ML-r2SCAN on a learned potential's paths gives molybdenum vacancy hopping in molybdenum germanide Mo$_{3}$Ge (Pm$\bar{3}$n) (path: the easiest) a barrier height for migration of 1.6 eV.

ML-DFT (r2SCAN) predicts that C13H18O6 (C2) has an estimated band-gap energy of 4.5 eV.

ML-r2SCAN+rVV10 predicts that amorphous Si71Al29 oxide (remark: a learned potential made the glass) has a ρ of 2.4 g/cm³.

ML-DFT (r2SCAN) gives the interchange of one Sb atom and one Ti atom in titanium diantimonide (TiSb$_{2}$) (I4/mmm) (charge: 0) a formation energy of a pair of neighbouring anti-site defects of 3.1 eV.

ML-r2SCAN with HSE06 band edges gives BeAu on 6H-SiC(000-1) (remark: this method failed a lab check) an E$_{c}$ − E$_{F}$ at the interface of 1.7 eV.

ML-r2SCAN with HSE06 band edges predicts that Pt2Te3 on Ge(110) (remark: this method failed a lab check) has an E$_{c}$ − E$_{F}$ at the interface of 0.7 eV.

ML-r2SCAN+rVV10 predicts that Mo$_{5}$Nb$_{4}$Se$_{10}$Te$_{20}$W$_{6}$ (Cmmm) has an effective mass of electrons of 0.8 mₑ.

ML-DFT (r2SCAN) predicts that the (10-10) surface of HfCr2GaC2 (P63/mmc) has a work function Φ of 4.0 eV.

an ML model of a dielectric-dependent hybrid+SOC predicts that the BiScO$_{3}$/SrGeO$_{3}$ interface on Ca$_{0.5}$Pb$_{0.5}$TiO$_{3}$(001) (remark: this method failed a lab check) has a conduction band discontinuity ΔE$_{c}$ (positive if higher in the second layer) of -2.2 eV.

ML-DFT (r2SCAN) gives CaMg2Au4Al (R-3m) an estimated band-gap energy of 0.0 eV.

ML-DFT (r2SCAN) gives the gadolinium lanthanum oxide Gd$_{5}$La$_{11}$O$_{24}$ (P1) (remark: without LO-TO splitting) a highest optical phonon frequency at Γ of 548 cm-1.

ML-r2SCAN+U predicts that KCoPO$_{4}$·H$_{2}$O (Pc) has an estimated band-gap energy of 3.7 eV.